# Output of a DFT surrogate for known or invented materials

ML-r²SCAN run on lithium in platinum at 600 K finished: free energy of segregation to grain boundaries = 0.02 eV